Cs2RbIn2As3 in P2_1 | ML-r²SCAN+rVV10 | hole effective mass 1.13 m_e
GaN channel with an a-Al0.6Pr0.4O1.5 dielectric | ML-r²SCAN with hybrid band edges (remark: a learned potential made the glass; this method failed a lab check; 4f levels left out) | electron injection barrier 2.07 eV
As2S3(010) [P2_1/c] deposited on BP(110) [F-43m] | ML-r²SCAN+rVV10 with HSE06 band edges | ΔE_v (As2S3 relative to BP) -0.58 eV
sodalite-type Mg4P6N12S, C_{N} defect, in the growth environment that most promotes this defect | ML-r²SCAN with HSE06 band edges (remark: further charges may be stable) | formation energy (E_F = E_g/2) 1.90 eV
TaS2/GaN(10-10) interface | ML-r²SCAN with HSE06 band edges (remark: this method failed a lab check) | Φ_Bn 1.03 eV
Bi8ZrAs7S24 in P1 | ML-r²SCAN+rVV10 | intraband plasma frequency 0.88 eV
Sb(YF4)3 in R3 | ML-r²SCAN+U+rVV10 | shear modulus of elasticity 32.7 GPa
CaSb2F12(011) slab in P-1, from the bulk band edges | ML-r²SCAN+rVV10 | E_vac − E_VBM 11.02 eV
Sr3Ti2O7 in I4/mmm | ML-DFT (r2SCAN) | orientation-averaged linear expansion coefficient α(300 K) 11.6 ppm/K
Co5HgIr12Rh3 in P42/mmc | ML-DFT (r2SCAN) | shear modulus of elasticity 145 GPa
Y3CoAl3Cu2 in P-62m | ML-DFT (r2SCAN) | bulk resistivity at room temperature 51 uOhm cm
Rh2ZnIn2(114) slab in Immm | ML-DFT (r2SCAN) | surface energy σ 1.22 J m⁻²
Rb2CuVSe4 in Fddd, neutral Cu vacancy, Cu-rich | ML-DFT (r2SCAN) | energy of formation 1.52 eV
Cs6Ba2Y6In2Te12Se3 in P3m1 | ML-hybrid DFT (HSE06) | predicted band gap 1.12 eV
BaGe/Ga2AsP(001) interface | ML-r²SCAN with HSE06 band edges (remark: this method failed a lab check) | Φ_Bn 0.99 eV
CaLaCrTiO6 in P21 | ML-hybrid DFT (HSE06) | electronic contribution to the dielectric constant 4.99
Mg13Ta6N19 in C2/m | ML-DFT (r2SCAN) | shear modulus of elasticity 136 GPa
SnO2(100) (rutile type) with a Sc(0001) overlayer | ML-r²SCAN+rVV10 with HSE06 band edges | Φ_Bn -0.43 eV
BeCo2Ge2 in Pmma, (001) surface | ML-DFT (r2SCAN) | E_ad of N using r²SCAN 0.11 eV
ScZrMoO6 in P4_2nm, Al_{Zr} defect, in the growth environment that most promotes this defect | ML-r²SCAN with HSE06 band edges (remark: further charges may be stable) | formation energy (E_F = E_g/2) 0.69 eV
PdGa/AlGaSb2(110) interface | ML-DFT (r2SCAN) | energy per unit interface area 0.62 J m⁻²
non-crystalline 77.4HfO2·15.1TiO2·7.5Ta2O5 | ML-r²SCAN+rVV10 (remark: a learned potential made the glass) | ρ 8.58 g/cm3
RuWO4N(010) slab in P-1 | an ML model of the study of adsorption in HSE06+D4 (starting from r²SCAN's structures) | ΔE_ads of F (HSE06-D4) -0.07 eV
C6H15F4SbS in P-1 | ML-r²SCAN+rVV10 | average electron effective mass 3.8 m_e